Machine-learning estimates, not calculations

* wurtzite GaN, Cl substituting for N beside Al replacing a Ga atom: ML-predicted HSE06 binding energy of the +2 complex 0 eV
* monoclinic ZrO2, Zn at a site normally held by Zr and the Fe_Zr substitutional defect side by side: ML-HSE06 energy lowering upon pairing, Fe_Zr(0) + Zn_Zr(-2) → Fe_Zr–Zn_Zr(-2) 0.33 eV
* diamond (C), interstitial beryllium beside nitrogen substituting for carbon: ML-estimated HSE06 complex binding energy, N_C(+1) + Be_i(+1) → N_C–Be_i(+2) -0.8 eV
* monoclinic HfO2, K on Hf's site next to interstitial H: surrogate HSE06 reaction energy gain for K_Hf(-1) + H_i(+1) → K_Hf–H_i(0) 0.77 eV
* β-Ga2O3 in C2/m, nearest-neighbour pair of Na at a site normally held by Ga and Ca substituting for Ga: ML-predicted HSE06 binding energy for Ca_Ga(0) + Na_Ga(0) → Ca_Ga–Na_Ga(0) 1.07 eV
* w-AlN, As on N's site next to Y on Al's site: ML-predicted HSE06 binding energy, neutral complex from neutral partners -0.19 eV
* 4H-SiC in P63mc, complex of Al replacing a Si atom and a Fe atom at an interstitial site: surrogate HSE06 binding energy (positive if they attract) (between neutral defects) 2.74 eV
* alpha-Al2O3 in R-3c, substitutional N on the O site next to substitutional Sn on the Al site: surrogate HSE06 fixed-charge binding energy for N_O(-1) + Sn_Al(-1) → N_O–Sn_Al(-2) -0.38 eV
* HfZrO4 in Pc, strontium in place of one zirconium atom paired with an extra, interstitial oxygen atom, an ordered alloy: ML-predicted HSE06 (remark: shallow levels aren't counted) location of ε(-2/-4) above the valence band edge 2.52 eV
* crystalline InGaZnO4, with Ga and Zn ordered in rows, diffusing Ti interstitials in charge state +3: surrogate HSE06 migration barrier 1.36 eV
* alpha-quartz SiO2 in P3221, complex of Be at a site normally held by Si and interstitial C at nearest-neighbour separation: ML-HSE06 (remark: shallow levels aren't counted) position of the +1/0 level above the VBM 2.85 eV
* zinc-blende GaAs, Ba substituting for Ga next to Ga substituting for As: ML-estimated HSE06 (remark: shallow levels aren't counted) energy of the 0/-1 transition above the valence band top 0.54 eV
* cubic CaF2, Cl on F's site next to Cu on Ca's site: ML-predicted HSE06 binding energy (attraction positive) for Cl_F(+1) + Cu_Ca(0) → Cl_F–Cu_Ca(+1) 1.8 eV
* diamond cubic Si in Fd-3m, Te_Si-Na_i pair: ML-HSE06 binding energy of the complex formed via Te_Si(+2) + Na_i(+1) → Te_Si–Na_i(+3) -0.74 eV
* InP in F-43m, migration of interstitial Ru, zinc-blende, charge +3: ML-estimated r2SCAN energy barrier for diffusion (excluding formation) 1.43 eV